Surrogate-model predictions for materials that may not exist:

formula, theory, remark, energy of formation ΔEf [eV/atom]
glassy Hf0.37Zr0.23Al0.21La0.19O1.8, ML-r2SCAN+rVV10, a learned potential made the glass, -3.65
glassy Zr0.65Ta0.23Lu0.12O2.06, ML-r2SCAN+rVV10, a learned potential made the glass, -3.53
amorphous In29Sn29Zn21Ga21 oxide, ML-r2SCAN+rVV10, a learned potential made the glass, -1.78
amorphous Ga35Ge26Se39, ML-r2SCAN+rVV10, a learned potential made the glass, -0.31
a-Ca0.79Zr0.14B0.04P0.03, ML-r²SCAN, a learned potential made the glass, 0.04
"glassy H-Si (43 at.% Si, balance H, ρ = 1.848 g/cm³)", ML-r2SCAN+rVV10, a learned potential made the glass, 0.14
amorphous Zr64Hf16Al12Si8 oxynitride with 5% N, ML-r2SCAN+rVV10, a learned potential made the glass, -3.45
glassy Zr0.45Al0.2Te0.07S0.28, ML-r2SCAN+rVV10, a learned potential made the glass, -0.98
amorphous In16Te28Se32Mg24, ML-r2SCAN+rVV10, a learned potential made the glass, -0.66
glassy Ta0.56Pb0.29Al0.15O1.92, ML-r2SCAN+rVV10, a learned potential made the glass, -2.74
a-Zr0.6Nb0.25Ba0.15, ML-r²SCAN, a learned potential made the glass, 0.22
amorphous As78S17Te5, ML-r2SCAN+rVV10, a learned potential made the glass, 0.08
glassy Sn0.74Ge0.14Al0.12O1.94, ML-r2SCAN+rVV10, a learned potential made the glass, -1.87
glassy Au0.38Se0.62, ML-r2SCAN+rVV10, a learned potential made the glass, -0.08
glassy Fe0.89N0.11 (ρ = 2.264 g/cm³), ML-r2SCAN+rVV10, a learned potential made the glass, 0.20
glassy Ge0.45Si0.18Se0.37, ML-r2SCAN+rVV10, a learned potential made the glass, -0.06
amorphous C93H7 at 2.559 g/cm³, ML-r2SCAN+rVV10, a learned potential made the glass, 0.56
a-Fe0.41Nb0.29Si0.3, ML-r²SCAN, a learned potential made the glass, -0.19
glassy Ge0.02Te0.09Se0.89, ML-r2SCAN+rVV10, a learned potential made the glass, 0.09
amorphous Si48K41Nb11 oxide, ML-r2SCAN+rVV10, a learned potential made the glass, -2.78
"glassy C-H (22 at.% H, balance C, ρ = 1.990 g/cm³)", ML-r2SCAN+rVV10, a learned potential made the glass, 0.35
glassy Sc0.3La0.29Zr0.23Si0.18O1.7, ML-r2SCAN+rVV10, a learned potential made the glass, -3.63
"glassy aluminum boron oxynitride (B/(Al+B) = 0.19, N/(N+O) = 0.53)", ML-r2SCAN+rVV10, a learned potential made the glass, -2.07
amorphous Co57Nb43 oxide, ML-r2SCAN+rVV10, a learned potential made the glass, -2.38
amorphous Zn72In16Mg12 oxide, ML-r2SCAN+rVV10, a learned potential made the glass, -1.72
amorphous Fe65P11W15Cr9, ML-r²SCAN, a learned potential made the glass, 0.13
a-Mo0.53Fe0.26Zr0.16W0.05, ML-r²SCAN, a learned potential made the glass, 0.27
glassy Al0.7P0.19Ba0.11O1.64, ML-r2SCAN+rVV10, a learned potential made the glass, -3.10
glassy Ge0.38Si0.49S0.13, ML-r2SCAN+rVV10, a learned potential made the glass, 0.05
a-Co0.88Al0.06B0.06, ML-r²SCAN, a learned potential made the glass, 0.05
amorphous La78Al19Nb3 oxide, ML-r2SCAN+rVV10, a learned potential made the glass, -3.60
a-W0.58Sr0.23P0.19, ML-r²SCAN, a learned potential made the glass, 0.08